Within ML-r2SCAN, NaFe4AgF14 (Pmmn) is found to have a modulus of rigidity of 29.2 GPa.